Estimates from a network trained on simulations for possibly hypothetical materials.

[ML-r2SCAN with hybrid band edges] Hf0.8Al0.2O1.38N0.35 on top of GaN (remark: a learned potential made the glass; this method failed a lab check): electron barrier = 1.45 eV
[ML-r2SCAN with hybrid band edges] Ge0.5Si0.5O1.22N0.52 on top of Si (remark: a learned potential made the glass; this method failed a lab check): electron barrier = 1.34 eV
[ML-r2SCAN with hybrid band edges] amorphous Tm2O3 on InGaAs2 (remark: a learned potential made the glass; this method failed a lab check; 4f levels left out): electron barrier = 2.58 eV
[ML-r2SCAN with hybrid band edges] Y0.6Er0.4O1.5 on top of GaN (remark: a learned potential made the glass; this method failed a lab check; 4f levels left out): electron barrier = 1.32 eV